# Values estimated by a neural network for known or invented materials (not first-principles results)

Within ML-r2SCAN+rVV10 with HSE06 band edges, InN(112̄0) covered by Ti₅Si₃(101̄0) (remark: this method failed a lab check) is found to have an electron barrier of -0.9 eV.
Within ML-r2SCAN+rVV10 with HSE06 band edges, CsPbCl₃(110) covered by Bi₄Se₃(0001) (remark: this method failed a lab check) is found to have an electron barrier of 0.6 eV.
Within ML-r2SCAN+rVV10 with HSE06 band edges, LaBr₃(101̄1) covered by W₂C(010) (remark: this method failed a lab check) is found to have an electron barrier of 1.4 eV.
RuSi(110) covered by RuAl(100) was studied in ML-r2SCAN+rVV10 with HSE06 band edges (remark: this method failed a lab check), where its electron barrier equals 0.5 eV.
RbErS₂(0001) covered by Cr₂AlC(0001), lattice match 2 was studied in ML-r2SCAN+rVV10 with HSE06 band edges (remark: this method failed a lab check; 4f levels left out), where its electron barrier equals 2.9 eV.
NaBr(100) covered by WB(001) was studied in ML-r2SCAN+rVV10 with HSE06 band edges (remark: this method failed a lab check), where its electron barrier equals 2.1 eV.
Tl₂O(0001) covered by TbMg(100) was studied in ML-r2SCAN+rVV10 with HSE06 band edges (remark: this method failed a lab check; 4f levels left out), where its electron barrier equals -0.2 eV.
Within ML-r2SCAN+rVV10 with HSE06 band edges, CoF₂(101) covered by K(110) (remark: this method failed a lab check) is found to have an electron barrier of 1.6 eV.
Within ML-r2SCAN+rVV10 with HSE06 band edges, c-BN(111)B covered by MgAu(110), lattice match 3 (remark: this method failed a lab check) is found to have an electron barrier of 3.7 eV.
SrF₂(110) covered by TiSi₂(010) (Cmcm), lattice match 3 was studied in ML-r2SCAN+rVV10 with HSE06 band edges (remark: this method failed a lab check), where its electron barrier equals 1.9 eV.
cubic GeTe(110) covered by TiN(100) was studied in ML-r2SCAN+rVV10 with HSE06 band edges (remark: this method failed a lab check), where its electron barrier equals 0.0 eV.
Within ML-r2SCAN+rVV10 with HSE06 band edges, Im-3m Ta(110) on Pnma Sb2Se3(100) (remark: this method failed a lab check) is found to have an electron barrier of 0.7 eV.
Within ML-r2SCAN+rVV10 with HSE06 band edges, Bi₂Te₃(0001) covered by FeCo(110) (remark: this method failed a lab check) is found to have an electron barrier of -0.7 eV.
Within ML-r2SCAN+rVV10 with HSE06 band edges, Sc₂O₃(100) covered by NiSi₂(111) (remark: this method failed a lab check) is found to have an electron barrier of 1.6 eV.
SiO₂(101) (P4₁2₁2) covered by AlB₂(0001) was studied in ML-r2SCAN+rVV10 with HSE06 band edges (remark: this method failed a lab check), where its electron barrier equals 2.7 eV.
Sb₂S₃(100) covered by PrCd(100) was studied in ML-r2SCAN+rVV10 with HSE06 band edges (remark: this method failed a lab check; 4f levels left out), where its electron barrier equals 0.5 eV.